tetragonal Cd5Se4Te(110) surface in I-4, no. 82
functional: ML-r2SCAN
ionization potential: 5.89 eV